Machine-learning estimates, not calculations

## cubic MgAg(100)/TaN(11-20) (P-62m)
estimated r2SCAN+rVV10 results
ideal work of separation: 2.34 J m⁻²

## cubic Sr3SnO(100)/α-B6O(01-12)
estimated r2SCAN+rVV10 results
remark: this method failed a lab check: work of separation
ideal work of separation: 2.43 J m⁻²

## Pm-3m VTc(100) on P-421m BaS3(001)
estimated r2SCAN+rVV10 results
remark: this method failed a lab check: work of separation
ideal work of separation: 3.68 J m⁻²

## hexagonal Zr5Si3(0001)/cubic AlP(111)A
estimated r2SCAN+rVV10 results
remark: this method failed a lab check: work of separation
ideal work of separation: 2.79 J m⁻²